These notes report only estimates from a machine-learned model of what the named methods would give, not calculations or measurements. Some random noise has been added.

Evaluating the impurity-modified work of separation for the interface between Co(0001) and Al-ended V2AlC(0001) (211 MAX structure) containing N impurities at 4.0e14 cm⁻² (remark: not checked against measurements) with estimated r2SCAN gives 3.80 J/m2.
The short answer is that the estimated r2SCAN+rVV10 film-substrate work of separation (including relaxation, with the impurity remaining on the surface where it is more stable) for an overlayer of Rh(111) on SiO2(111) (α-cristobalite structure) with F at a dose of 1.9e14 cm^-2 at the buried interface (remark: this method failed a lab check: a work of adhesion's change between two substrates) is 0.8 J/m2.
The total binding energy (energy released on assembling the neutral cluster from isolated neutral defects) that estimated HSE06 assigns to the vacancy-centred S3AlV cluster in silicon is 9.1 eV.
Result for Ag(001) on MoSi2(001) (molybdenum disilicide structure) with H impurities at 2.2e14 cm⁻² between them (remark: not checked against measurements), estimated r2SCAN level, relaxed separation energy per unit area: about 1.5 J/m2.
Evaluating the relaxed film-substrate work of separation for Cu(001) deposited over 9.1 Cr atoms per square nanometre on ruthenium diboride-type RuB2(110) (remark: this method has passed no lab check, and failed one on pairs that react) with estimated r2SCAN+rVV10 gives 4.2 J/m2.
